ML-r²SCAN, quasi-harmonic to first order gives cubic Ba$_6$Pt$_{23}$Si (space group Fm$\bar{3}$m, #225) an average linear CTE at room temperature (r2SCAN) of 10.8 10⁻⁶/K.
ML-r2SCAN predicts that hexagonal AuCrGe$_3$ (space group P6$_3$/mmc, #194) has a direction-averaged coefficient of linear thermal expansion (CLTE) at room temperature of 16.1 10⁻⁶/K.
ML-r²SCAN, quasi-harmonic to first order gives trigonal AgF$_6$InRb$_2$ (space group P321, #150) an average linear CTE at room temperature (r2SCAN) of 22.8 10⁻⁶/K.
ML-r²SCAN+rVV10, quasi-harmonic to first order predicts that monoclinic AlCsSSe (space group Cc, #9) has an average linear CTE at room temperature (r2SCAN) of 22.7 10⁻⁶/K.